{"compound": "CdS(10-10) covered by HfC", "method": "ML-DFT (r2SCAN)", "specific interface energy γ_i [J/m²]": 0.19}
{"compound": "ZnO(0001) covered by WP2", "method": "ML-DFT (r2SCAN)", "specific interface energy γ_i [J/m²]": 1.33}
{"compound": "AlGaSb2(001) covered by HfOs", "method": "ML-DFT (r2SCAN)", "specific interface energy γ_i [J/m²]": 0.96}
{"compound": "Ta3B4 on Si(001), with segregated Mg", "method": "ML-DFT (r2SCAN)", "specific interface energy γ_i [J/m²]": 1.62}
{"compound": "In2AsP(001) covered by Nb2AlC", "method": "ML-DFT (r2SCAN)", "specific interface energy γ_i [J/m²]": 0.19}
{"compound": "PdSn4 on CdSe(0001)", "method": "ML-DFT (r2SCAN)", "specific interface energy γ_i [J/m²]": 0.39}
{"compound": "c-BN(001) covered by CaAu5", "method": "ML-DFT (r2SCAN)", "specific interface energy γ_i [J/m²]": 3.87}
{"compound": "AlGaAs2(001) covered by ScB2", "method": "ML-DFT (r2SCAN)", "specific interface energy γ_i [J/m²]": 0.87}
{"compound": "GaN(0001) covered by ErPt3", "method": "ML-DFT (r2SCAN)", "specific interface energy γ_i [J/m²]": 1.17}
{"compound": "InGaP2(110) covered by Ti2Pd", "method": "ML-DFT (r2SCAN)", "specific interface energy γ_i [J/m²]": -0.24}
{"compound": "GaSb(100) covered by Mg2Au", "method": "ML-DFT (r2SCAN)", "specific interface energy γ_i [J/m²]": 0.47}
{"compound": "GaN(000-1) covered by WB", "method": "ML-DFT (r2SCAN)", "specific interface energy γ_i [J/m²]": 2.08}
{"compound": "InAs(100) covered by Hf2Cu", "method": "ML-DFT (r2SCAN)", "specific interface energy γ_i [J/m²]": -0.19}
{"compound": "Nb5Si3 on SiGe(110)", "method": "ML-DFT (r2SCAN)", "specific interface energy γ_i [J/m²]": 1.38}
{"compound": "4H-SiC(000-1) covered by TaRu", "method": "ML-DFT (r2SCAN)", "specific interface energy γ_i [J/m²]": 1.23}
{"compound": "NiSi on InAlAs2(001)", "method": "ML-DFT (r2SCAN)", "specific interface energy γ_i [J/m²]": 1.32}
{"compound": "AlAs(001) covered by Nb3Sn", "method": "ML-DFT (r2SCAN)", "specific interface energy γ_i [J/m²]": 0.83}
{"compound": "CdS(10-10) covered by NbGa3", "method": "ML-DFT (r2SCAN)", "specific interface energy γ_i [J/m²]": 0.97}
{"compound": "SiGe(100) covered by TiCu", "method": "ML-DFT (r2SCAN)", "specific interface energy γ_i [J/m²]": -0.33}
{"compound": "Pt7Cu on AlGaN2(10-10)", "method": "ML-DFT (r2SCAN)", "specific interface energy γ_i [J/m²]": 1.52}
{"compound": "GaSb(110) covered by Ni3Sn4", "method": "ML-DFT (r2SCAN)", "specific interface energy γ_i [J/m²]": 0.71}
{"compound": "BP(110) covered by InP3", "method": "ML-DFT (r2SCAN)", "specific interface energy γ_i [J/m²]": 1.64}
{"compound": "ScAu on 6H-SiC(0001)", "method": "ML-DFT (r2SCAN)", "specific interface energy γ_i [J/m²]": 1.49}
{"compound": "Ni5Ga3 on GaAs(001)", "method": "ML-DFT (r2SCAN)", "specific interface energy γ_i [J/m²]": 1.09}
{"compound": "Cd2SeTe(001) covered by Hf5Au", "method": "ML-DFT (r2SCAN)", "specific interface energy γ_i [J/m²]": -0.22}
{"compound": "6H-SiC(000-1) covered by ErS", "method": "ML-DFT (r2SCAN)", "specific interface energy γ_i [J/m²]": 1.54}
{"compound": "GaN(000-1) covered by Ni2In", "method": "ML-DFT (r2SCAN)", "specific interface energy γ_i [J/m²]": 1.10}
{"compound": "ZrRuSi on InGaAs2(001)", "method": "ML-DFT (r2SCAN)", "specific interface energy γ_i [J/m²]": 0.58}
{"compound": "AlN(0001) covered by LaH2", "method": "ML-DFT (r2SCAN)", "specific interface energy γ_i [J/m²]": 1.42}
{"compound": "Si(100) covered by Zr3Au, with Sb segregation", "method": "ML-DFT (r2SCAN)", "specific interface energy γ_i [J/m²]": -0.22}
{"compound": "H-terminated diamond(100) covered by ScNi", "method": "ML-DFT (r2SCAN)", "specific interface energy γ_i [J/m²]": 1.59}
{"compound": "diamond(111) covered by TiNi", "method": "ML-DFT (r2SCAN)", "specific interface energy γ_i [J/m²]": 2.49}